A machine-learned model estimated all of the following values to approximate the stated functional; they are not calculations or measurements. Some random noise has been added.

Within surrogate HSE06, the binding energy (separated minus paired, all defects neutral) for a pair of adjacent defects in zinc-blende CdTe comprising Fe occupying one Cd site and the Cd monovacancy comes to 0.8 eV.
For reference, the surrogate HSE06 binding energy (separated minus paired, all defects neutral) for a single Mg atom replacing Ga immediately neighbouring substitutional Ru on the Ga site in GaAs is 0.37 eV.
Turning to a defect pair in fluorite CaF2 with substitutional Cr on the Ca site next to interstitial Au, the surrogate HSE06 binding energy (cost of moving the two defects far apart, all species neutral) amounts to 5.5 eV.
Density functional theory with surrogate HSE06 puts the neutral complex binding energy for the Sb_In substitutional defect and a single S atom replacing P side by side in InP at about 0.78 eV.
For a system consisting of H on the Te sublattice as a nearest neighbour of Ag on the Zn sublattice in zinc-blende ZnTe, the surrogate HSE06 neutral-state binding energy is 1.30 eV.
